Rough figures, taken from calculations and perturbed at random

{"formula": "InGaZnO4", "sg": "P2/m", "case": "oxygen–oxygen defect pair (O_i–O_i), ordered alloy", "xc": "approximate DFT-HSE06", "(2+/0) thermodynamic transition level above the valence band edge [eV]": 0.38}
{"formula": "β-Ga2O3", "sg": "C2/m", "case": "titanium–chlorine defect pair (TiGa–ClO)", "xc": "approximate DFT-HSE06", "binding energy E_b (neutral pair from neutral constituents, positive means attraction) [eV]": -0.19}